Estimates for ideal, clean interfaces

Im-3m W(110) on Pnma Cr3C(010) by ML-r2SCAN+rVV10 -> work of separation per unit area 6.2 J m-2
cubic niobium carbide (100) on cubic ruthenium monosilicide (100) by ML-r2SCAN+rVV10 (remark: this method failed a lab check: work of separation) -> work of separation per unit area 2.4 J m-2
I-4 Ni3P(100) on Pm-3m RuAl(110) by ML-r2SCAN+rVV10 -> work of separation per unit area 4.1 J m-2
calcium(001) on a diniobium carbide (0001) (anti-CdI2 type) substrate by ML-r2SCAN+rVV10 (remark: this method has passed no lab check, and failed one on pairs that react) -> interface separation energy 2.2 J m-2
iridium(111) on a B-terminated niobium diboride (0001) (aluminium diboride type) substrate by ML-r2SCAN+rVV10 (remark: this method has passed no lab check, and failed one on pairs that react) -> interface separation energy 4.5 J m-2
hexagonal AuSn(10-10) on rhombohedral NaInS2(10-14) by ML-r2SCAN+rVV10 (remark: this method failed a lab check: work of separation) -> work of separation per unit area 0.5 J m-2
fcc gold(111) on tetragonal barium tungstate (101) by ML-r2SCAN+rVV10 (remark: this method failed a lab check: work of separation) -> work of separation per unit area 0.4 J m-2
orthorhombic nickel monosilicide (001) on hexagonal scandium diboride (10-11) by ML-r2SCAN+rVV10 -> work of separation per unit area 3 J m-2
fcc rhodium(111) on orthorhombic ruthenium diboride (100) by ML-r2SCAN+rVV10 -> work of separation per unit area 4.7 J m-2
I4/m Ta4N5(100) on Pnma Ni3B(010) by ML-r2SCAN+rVV10 -> work of separation per unit area 3.5 J m-2
hexagonal Pd2Ge(11-21) on orthorhombic yttrium fluoride (111) by ML-r2SCAN+rVV10 (remark: this method failed a lab check: work of separation) -> work of separation per unit area 0.5 J m-2
Hf(0001) on HfGeO4(001) (scheelite structure) by ML-r2SCAN+rVV10 (remark: this method failed a lab check: a work of adhesion's change between two substrates) -> interface separation energy 3.6 J m-2
rhombohedral antimony(0001) on tetragonal titanium diantimonide (110) by ML-r2SCAN+rVV10 -> work of separation per unit area 0.8 J m-2
hexagonal NbAu2(11-20) on hexagonal zirconium diboride (10-11) by ML-r2SCAN+rVV10 -> work of separation per unit area 3.4 J m-2
Fd-3m ZnAl2S4(100) on R-3m BaTiF6(10-10) by ML-r2SCAN+rVV10 -> work of separation per unit area 0.6 J m-2
B2 TiTc(110) on orthorhombic FeAl3Si2(110) by ML-r2SCAN+rVV10 -> work of separation per unit area 4 J m-2
rock-salt holmium arsenide (100) on tetragonal titanium aluminide (110) by ML-r2SCAN+rVV10 -> work of separation per unit area 2.2 J m-2
delafossite PtCoO2(0001) on orthorhombic scandium monosilicide (010) by ML-r2SCAN+rVV10 -> work of separation per unit area 5.1 J m-2
cubic silicon(111) on tetragonal Sm2O2Te(101) by ML-r2SCAN+rVV10 -> work of separation per unit area 1.4 J m-2
I4/mmm TiAl3(101) on Pnma Sr2Si(100) by ML-r2SCAN+rVV10 (remark: this method failed a lab check: work of separation) -> work of separation per unit area 1.5 J m-2
hexagonal LaZn5(10-10) on hexagonal lanthanum(0001) by ML-r2SCAN+rVV10 -> work of separation per unit area 2.5 J m-2
cubic niobium monoxide (110) on fcc palladium(100) by ML-r2SCAN+rVV10 -> work of separation per unit area 2.9 J m-2
P6/mmm LaCu2(0001) on Fd-3m ZnAl2O4(111) by ML-r2SCAN+rVV10 (remark: this method failed a lab check: work of separation) -> work of separation per unit area 3 J m-2
orthorhombic Pd3Te2(110) on B2 TiRe(111) by ML-r2SCAN+rVV10 -> work of separation per unit area 4 J m-2
cubic LaPt2(100) on cubic strontium titanate (100) by ML-r2SCAN+rVV10 (remark: this method failed a lab check: work of separation) -> work of separation per unit area 2.9 J m-2
α-MoGe2(001) on hexagonal cadmium selenide (10-10) by ML-r2SCAN+rVV10 (remark: this method failed a lab check: work of separation) -> work of separation per unit area 1.1 J m-2
P63/mmc TlInS2(0001) on P-421m BaS3(101) by ML-r2SCAN+rVV10 -> work of separation per unit area 0.4 J m-2
fcc palladium(111) on cubic nickel monoaluminide (110) by ML-r2SCAN+rVV10 -> work of separation per unit area 4.1 J m-2
cubic ScPd3(110) on fcc copper(111) by ML-r2SCAN+rVV10 -> work of separation per unit area 3.2 J m-2
tetragonal Mo3B2(110) on CsCl-type thorium monotelluride (110) by ML-r2SCAN+rVV10 -> work of separation per unit area 3.2 J m-2
P63/mmc C(0001) on Pm-3m LaCd(111) by ML-r2SCAN+rVV10 -> work of separation per unit area 0.8 J m-2
Ru(0001) on B-ended Ta2B(001) (CuAl2 structure) by ML-r2SCAN+rVV10 (remark: this method has passed no lab check, and failed one on pairs that react) -> interface separation energy 5.5 J m-2